Machine-learning estimates, not calculations

* tetragonal MgSb₂O₆(001)/hexagonal MgTe(101̄0) interface: ML-predicted r²SCAN+rVV10 work of separation 1.57 J/m2
* trigonal PdTe₂(0001)/hexagonal YSi₂(101̄0) interface: ML-predicted r²SCAN+rVV10 work of separation 0.73 J/m2